Surrogate-model predictions

ML-r2SCAN+rVV10 predicts that the Th2N2Te(103)/AlInAs2(112) [zincblende (110)] interface has a W_sep of 0.8 J/m2. ML-r2SCAN+rVV10 gives the Ru7B3(11-20)/hexagonal MoTe2(0001) interface (remark: this method failed a lab check: work of separation) a W_sep of 1.5 J/m2. ML-r2SCAN+rVV10 gives the TaGe2(0001)/As2Se3(010) interface (remark: this method failed a lab check: work of separation) a W_sep of 1 J/m2. ML-r2SCAN+rVV10 gives P4/mbm Mo3B2(201) on R-3m Ba2NF(10-14) (remark: this method failed a lab check: work of separation) a W_sep of 1.7 J/m2. ML-r2SCAN+rVV10 predicts that the Hf(0001)/MgCN2(01-12) interface (remark: this method failed a lab check: work of separation) has a W_sep of 1.1 J/m2. ML-r2SCAN+rVV10 predicts that the Ti5Al2C3(0001)/VB2(10-11) interface has a W_sep of 4.7 J/m2. ML-r2SCAN+rVV10 gives the NbSe2(0001)/Na3Sb(10-10) interface (remark: this method failed a lab check: work of separation) a W_sep of 0.6 J/m2. ML-r2SCAN+rVV10 gives the Tm(10-10)/Ti3AlC(100) interface a W_sep of 2.6 J/m2. ML-r2SCAN+rVV10 predicts that the PtTe2(0001)/RbYS2(0001) interface (remark: this method failed a lab check: work of separation) has a W_sep of 0.3 J/m2. ML-r2SCAN+rVV10 predicts that the HoRh(110)/NiSi2(110) interface has a W_sep of 3 J/m2. ML-r2SCAN+rVV10 gives the TiB2(0001)/hexagonal YSi2(11-20) interface a W_sep of 3.5 J/m2. ML-r2SCAN+rVV10 predicts that the TaB2(10-11)/InN(11-20) interface (remark: this method failed a lab check: work of separation) has a W_sep of 1.8 J/m2.